Q: What does ML-r2SCAN+rVV10 give for the 1L MoS2/TiS2 interface?
A: The unrelaxed separation energy per unit area is 0.28 J/m2.

Task: estimate the ML-r2SCAN+rVV10 result for the 1L BiOBr/Ru(10-10) interface.
Answer: unrelaxed separation energy per unit area 0.71 J/m2

Q: What does ML-r2SCAN+rVV10 give for the 1L SnS/TaS2 interface?
A: The unrelaxed separation energy per unit area is 0.44 J/m2.

Q: What does ML-r2SCAN+rVV10 give for the 1L ZrS2/Pd(111) interface?
A: The unrelaxed separation energy per unit area is 1.60 J/m2.

Q: What does ML-r2SCAN+rVV10 give for the 1L BiOBr/ZrSiSe interface?
A: The unrelaxed separation energy per unit area is 0.22 J/m2.

Q: What does ML-r2SCAN+rVV10 give for the 1L BiOI/Pt(111) interface?
A: The unrelaxed separation energy per unit area is 0.61 J/m2.

Task: estimate the ML-r2SCAN+rVV10 result for the 1L WSi2N4/Pt(110) interface.
Answer: unrelaxed separation energy per unit area 0.74 J/m2

Task: estimate the ML-r2SCAN+rVV10 result for monolayer ZrS2 on ZrSiS.
Answer: unrelaxed separation energy per unit area 0.27 J/m2

Q: What does ML-r2SCAN+rVV10 give for the 1L α-In2Se3 (octahedral In down)/RhTe2 interface?
A: The unrelaxed separation energy per unit area is 0.33 J/m2.

Q: What does ML-r2SCAN+rVV10 give for the 1L WSe2/CuZn(110) interface?
A: The unrelaxed separation energy per unit area is 0.56 J/m2.

Q: What does ML-r2SCAN+rVV10 give for the 1L GaSe/Ir(110) interface?
A: The unrelaxed separation energy per unit area is 1.27 J/m2.

Task: estimate the ML-r2SCAN+rVV10 result for monolayer SnO on PdBi2.
Answer: unrelaxed separation energy per unit area 0.25 J/m2

Q: What does ML-r2SCAN+rVV10 give for the 1L SnS2/Ag(110) interface?
A: The unrelaxed separation energy per unit area is 0.93 J/m2.

Q: What does ML-r2SCAN+rVV10 give for the 1L SnS/AuAl2(111) interface?
A: The unrelaxed separation energy per unit area is 1.16 J/m2.

Q: What does ML-r2SCAN+rVV10 give for the 1L PtS2/TaN(100) interface?
A: The unrelaxed separation energy per unit area is 2.85 J/m2.

Q: What does ML-r2SCAN+rVV10 give for monolayer WSe2 on CoSi2(110)?
A: The unrelaxed separation energy per unit area is 0.51 J/m2.

Task: estimate the ML-r2SCAN+rVV10 result for the 1L TiS3/HfSiS interface.
Answer: unrelaxed separation energy per unit area 0.33 J/m2

Q: What does ML-r2SCAN+rVV10 give for the 1L SnSe2/Sn(100) interface?
A: The unrelaxed separation energy per unit area is 0.70 J/m2.

Task: estimate the ML-r2SCAN+rVV10 result for the 1L GeS/MoSi2(110) interface.
Answer: unrelaxed separation energy per unit area 1.44 J/m2

Q: What does ML-r2SCAN+rVV10 give for the 1L ZrSe2/Cu(110) interface?
A: The unrelaxed separation energy per unit area is 1.13 J/m2.

Q: What does ML-r2SCAN+rVV10 give for the 1L MoSSe (S side down)/ZrSiS interface?
A: The unrelaxed separation energy per unit area is 0.31 J/m2.

Q: What does ML-r2SCAN+rVV10 give for the 1L MoSe2/TaN(110) interface?
A: The unrelaxed separation energy per unit area is 1.43 J/m2.

Task: estimate the ML-r2SCAN+rVV10 result for the 1L GeS/TaN(110) interface.
Answer: unrelaxed separation energy per unit area 3.99 J/m2

Task: estimate the ML-r2SCAN+rVV10 result for the 1L Sb2Te3/CoSi2(111) interface.
Answer: unrelaxed separation energy per unit area 0.66 J/m2

Task: estimate the ML-r2SCAN+rVV10 result for the 1L PdS2/PdTe2 interface.
Answer: unrelaxed separation energy per unit area 0.30 J/m2

Q: What does ML-r2SCAN+rVV10 give for the 1L GaTe/W(111) interface?
A: The unrelaxed separation energy per unit area is 3.29 J/m2.

Task: estimate the ML-r2SCAN+rVV10 result for the 1L MoTe2/Nb(110) interface.
Answer: unrelaxed separation energy per unit area 1.54 J/m2

Task: estimate the ML-r2SCAN+rVV10 result for the 1L InSe/VS2 interface.
Answer: unrelaxed separation energy per unit area 0.25 J/m2

Q: What does ML-r2SCAN+rVV10 give for the 1L MoSSe (Se side down)/Ni(100) interface?
A: The unrelaxed separation energy per unit area is 1.45 J/m2.

Q: What does ML-r2SCAN+rVV10 give for the 1L Sb2Te3/Ga(010) interface?
A: The unrelaxed separation energy per unit area is 0.78 J/m2.

Q: What does ML-r2SCAN+rVV10 give for the 1L WS2/Ni(100) interface?
A: The unrelaxed separation energy per unit area is 1.52 J/m2.

Task: estimate the ML-r2SCAN+rVV10 result for monolayer BiOI on Y(0001).
Answer: unrelaxed separation energy per unit area 1.30 J/m2